Surrogate-model predictions

With ML-DFT-r2SCAN, we obtain for K migration by the vacancy mechanism in AlN [P63mc] (wurtzite, on Al's site, paired with a vacancy of Al, charge -5) a migration barrier of 2.81 eV.
With ML-DFT-HSE06, we obtain for a pair made of yttrium at the hafnium position and a vacancy on the zirconium sublattice (Y_Hf–V_Zr) in ordered Hf0.5Zr0.5O2 [Pc, #7] (ordered mixed crystal) an Eb (positive if bound) for Fermi level at the host's own trapped hole's level of 1.2 eV.